Task: estimate the ML-GW (G0W0@r2SCAN) result for Dy1 Na1 O2 (R-3m) (remark: 4f levels left out).
Answer: predicted bandgap 6.77 eV

Q: What does ML-r2SCAN+rVV10 give for F8 Ge1 Sn2 (Pccm)?
A: The hole effective mass m_h* is 2.83 m₀.

Task: estimate the ML-r2SCAN+rVV10 result for Fd-3m CoCr2O4(100) on I-4 Ni3P(110) (remark: this method failed a lab check).
Answer: work of interfacial separation 1.96 J m-2

Q: What does ML-r²SCAN give for CdAlAsS (R3m)?
A: The ion-clamped dielectric constant (r²SCAN) is 6.92.

Task: estimate the ML-r2SCAN+rVV10 result for Ag5 Sb6 Sn6 Sr3 (Cmcm).
Answer: direction-averaged coefficient of linear thermal expansion (CLTE) at 300 K 17.4 ×10⁻⁶ K⁻¹

Task: estimate the ML model of a dielectric-dependent hybrid + SOC result for the La0.5Bi0.5Sc0.5In0.5O3/SrZrO3 heterojunction, pseudomorphic on SrTiO3(001) (remark: this method failed a lab check).
Answer: conduction band step from the first layer to the second layer 0.68 eV

Task: estimate the ML-GGA-PBEsol result for the (131) surface plane of Ir1 Pr2 Rh2 (Cmce).
Answer: surface energy 1.52 J m-2

Task: estimate the ML-r²SCAN result for a-SiO2/(W,Sn)O_x/a-HfO2 (W:Sn = 75:25 in the interlayer) (remark: a learned potential made the glass; this method failed a lab check; the HfO2 is largely crystalline).
Answer: V_th shift -0.245 V

Task: estimate the ML-r²SCAN result for a-SiO2/(Li,W)O_x/a-HfO2 (Li:W = 75:25 in the interlayer) (remark: a learned potential made the glass; this method failed a lab check; the HfO2 is largely crystalline).
Answer: V_th shift -0.804 V

Task: estimate the ML-r²SCAN result for Ca1 Mn1 Te2 (P3m1).
Answer: bulk modulus B 35.3 GPa

Q: What does ML-r2SCAN+rVV10 with HSE06 band edges give for MoSe2(0001) deposited on SnO2(100), fit 2?
A: The valence band step from the substrate to the film is 3.13 eV.

Q: What does an ML model of the study of adsorption in HSE06+D4 (starting from r2SCAN's structures) give for the (13-1) surface plane of Ag1 Al4 In1 Te8 (C2)?
A: The E_ads(H) from HSE06+D4 is 0.12 eV.

Task: estimate the ML-RPBE result for the (001) surface plane of Cr2 Fe1 Li1 Mg1 O8 W1 (C2/m).
Answer: energy of hydrogen adsorption with the revised Perdew–Burke–Ernzerhof (RPBE) functional -0.32 eV

Task: estimate the ML-r²SCAN result for Ga4 Ir1 Pd1 Sr2 (Amm2).
Answer: predicted bandgap 0.00 eV

Task: estimate the ML-r2SCAN+rVV10 result for amorphous Sb50As8Se22Te20 (remark: a learned potential made the glass).
Answer: formation energy -0.01 eV atom⁻¹

Q: What does ML-r²SCAN give for amorphous As4Te61Se35 (remark: a learned potential made the glass)?
A: The static relative permittivity ε_r is 27.9.

Q: What does an ML model of a dielectric-dependent hybrid + SOC give for the LaAlxY1−xO3 (x = 0.5)/KxAg1−xTaO3 (x = 0.5) heterojunction, pseudomorphic on SrZr0.75Sn0.25O3(001) (remark: this method failed a lab check)?
A: The valence band step from the second layer to the first layer is -0.30 eV.

Task: estimate the ML-r2SCAN with HSE06 band edges result for a vacant O site in Ba7 Co16 O24 Sr1 (P-1) (optimal growth conditions for forming the defect) (remark: further charges may be stable).
Answer: E_form (E_F at midgap) 1.26 eV

Task: estimate the ML-r2SCAN+U result for the (10-14) surface plane of Mo1 O3 P1 (R-3c).
Answer: ionization potential 5.30 eV

Q: What does ML-r²SCAN give for a neutral vacant Sc site in Ga3 N4 Sc1 (Pnnm) (Sc-rich limit)?
A: The defect formation energy is 9.48 eV.

Q: What does ML-r2SCAN+rVV10 with HSE06 band edges give for Fm-3m Co2MnGa(110) on Cmc21 Ca3Ti2O7(110) (remark: this method failed a lab check)?
A: The n-type Schottky barrier height is 0.43 eV.

Q: What does ML-r2SCAN+rVV10 give for non-crystalline Si-Mg-P-O (cation ratio Si:Mg:P = 70:21:9) (remark: a learned potential made the glass)?
A: The formation energy is -2.91 eV atom⁻¹.

Q: What does ML-r2SCAN+rVV10 with HSE06 band edges give for the Cr(110)–single-layer SnS2 interface (remark: this method failed a lab check)?
A: The n-type Schottky barrier height is 0.99 eV.

Task: estimate the ML-r²SCAN result for Mo3Y on amorphous ZrO2 (remark: a learned potential made the glass).
Answer: rigid work of separation 3.57 J m-2